Estimates, from a fitted model

# ML-estimated band gap E_g [eV]; ML-estimated hardness H [GPa]; ML-estimated energy of formation [eV per atom]
orthorhombic PbSc2O4 (Pnma): 3.62, 6.8, -3.09
SnFeKSe3: 1.05, 1.24, -0.72
PbO1.7B0.3 (Pbcn): 2.55, 3.19, -1.52
CeSr2Na2Te2O11: 2.99, 5.2, -2.37
Nb2NaPSe10: 1.33, 2.00, -0.61
Ga0.94Au0.06CuO2: 2.39, 7.2, -1.57
MoAg3O4F: 3.03, 1.76, -1.24
Cd0.8Cu0.2I2: 2.72, 0.71, -0.61